Estimates for ideal, clean interfaces

ML-r²SCAN+rVV10 gives cubic Xe(111) with a hexagonal Nb4AlC3(0001) overlayer (remark: this method failed a lab check: work of separation) an ideal work of separation (W_sep) of 0.3 J/m². ML-r²SCAN+rVV10 gives P63/mmc Be(0001) on Pm-3m AuZn(111) an ideal work of separation (W_sep) of 2.3 J/m². ML-r²SCAN+rVV10 gives tetragonal W2B(211) with a monoclinic Pt3Si(110) overlayer an ideal work of separation (W_sep) of 4.5 J/m². ML-r²SCAN+rVV10 predicts that Pm-3m PdCu3(110) on P4/mbm Hf3Si2(110) has an ideal work of separation (W_sep) of 4.4 J/m². ML-r²SCAN+rVV10 predicts that tetragonal CoPt(100) with a hexagonal Zr(0001) overlayer has an ideal work of separation (W_sep) of 5.5 J/m². ML-r²SCAN+rVV10 predicts that cubic Ti3AlN(100) with an orthorhombic Cu3Al(021) overlayer has an ideal work of separation (W_sep) of 3 J/m². ML-r²SCAN+rVV10 predicts that hexagonal NbSi2(10-10) with a hexagonal Pt2Ge(10-10) overlayer has an ideal work of separation (W_sep) of 3.8 J/m². ML-r²SCAN+rVV10 gives P4/mmm BaNb7O9(001) on P63/mmc BN(0001) (remark: this method failed a lab check: work of separation) an ideal work of separation (W_sep) of 0.6 J/m². ML-r²SCAN+rVV10 gives orthorhombic CaAg(001) with a hexagonal La(0001) overlayer an ideal work of separation (W_sep) of 1.5 J/m². ML-r²SCAN+rVV10 gives cubic LuMg(100) with a hexagonal Ta5N6(0001) overlayer an ideal work of separation (W_sep) of 3.4 J/m². ML-r²SCAN+rVV10 predicts that tetragonal AgGaS2(101) with an orthorhombic PtGe2(110) overlayer (remark: this method failed a lab check: work of separation) has an ideal work of separation (W_sep) of 0.9 J/m². ML-r²SCAN+rVV10 gives cubic Mg2Si(110) with a cubic AlP(110) overlayer an ideal work of separation (W_sep) of 1.1 J/m². ML-r²SCAN+rVV10 gives orthorhombic Sc2S3(001) with an orthorhombic Sr2GeSe4(100) overlayer an ideal work of separation (W_sep) of 0.7 J/m². ML-r²SCAN+rVV10 gives orthorhombic CuSbS2(001) with a tetragonal IrO2(110) overlayer (remark: this method failed a lab check: work of separation) an ideal work of separation (W_sep) of 1.4 J/m². ML-r²SCAN+rVV10 predicts that tetragonal HfH2(101) with a hexagonal TiB2(10-12) overlayer has an ideal work of separation (W_sep) of 3.2 J/m². ML-r²SCAN+rVV10 predicts that orthorhombic FeAl6(111) with a cubic Ni(100) overlayer has an ideal work of separation (W_sep) of 4.4 J/m². ML-r²SCAN+rVV10 gives tetragonal NbRu(101) with a cubic NdMg2(100) overlayer an ideal work of separation (W_sep) of 2.8 J/m². ML-r²SCAN+rVV10 predicts that cubic Rb2S(111) with a tetragonal NbPd3(112) overlayer (remark: this method failed a lab check: work of separation) has an ideal work of separation (W_sep) of 0.6 J/m². ML-r²SCAN+rVV10 predicts that monoclinic Ga2O3(100) with a tetragonal TiSb2(110) overlayer (remark: this method failed a lab check: work of separation) has an ideal work of separation (W_sep) of 0.4 J/m². ML-r²SCAN+rVV10 gives tetragonal CuGaSe2(110) with a cubic NdPt2(110) overlayer (remark: this method failed a lab check: work of separation) an ideal work of separation (W_sep) of 1.8 J/m². ML-r²SCAN+rVV10 predicts that trigonal PtTe2(0001) with a cubic Ni3Si(100) overlayer has an ideal work of separation (W_sep) of 2.4 J/m². ML-r²SCAN+rVV10 gives Cmcm ScSi(111) on Fm-3m NbC(100) an ideal work of separation (W_sep) of 2.1 J/m². ML-r²SCAN+rVV10 gives cubic InSb(111)B with a tetragonal CdAs2(100) overlayer an ideal work of separation (W_sep) of 0.9 J/m². ML-r²SCAN+rVV10 gives cubic TbMg(111) with a cubic ZrMo2(111) overlayer an ideal work of separation (W_sep) of 3.7 J/m². ML-r²SCAN+rVV10 predicts that cubic LiAlSi(110) with an orthorhombic NiFe2O4(100) [spinel (110)] overlayer has an ideal work of separation (W_sep) of 2.4 J/m². ML-r²SCAN+rVV10 gives cubic Na2Se(110) with a cubic V3Sb(110) overlayer (remark: this method failed a lab check: work of separation) an ideal work of separation (W_sep) of 1.5 J/m². ML-r²SCAN+rVV10 gives tetragonal Sr2Nb5O9(001) with a cubic VIr3(100) overlayer an ideal work of separation (W_sep) of 2.2 J/m². ML-r²SCAN+rVV10 gives cubic PtIn2(110) with a cubic NdPt2(110) overlayer an ideal work of separation (W_sep) of 2.4 J/m². ML-r²SCAN+rVV10 predicts that tetragonal Ba2SnO4(001) with a cubic TiCoSb(100) overlayer has an ideal work of separation (W_sep) of 1.3 J/m². ML-r²SCAN+rVV10 gives tetragonal Ga2AsP(100) [zincblende (110)] with a rhombohedral BiAlO3(11-20) overlayer an ideal work of separation (W_sep) of 1.5 J/m². ML-r²SCAN+rVV10 gives orthorhombic PdSe2(001) with a cubic Co3O4(100) overlayer an ideal work of separation (W_sep) of 0.9 J/m². ML-r²SCAN+rVV10 predicts that cubic Mo3Si(100) with a hexagonal Nb3S4(11-20) overlayer has an ideal work of separation (W_sep) of 2.3 J/m².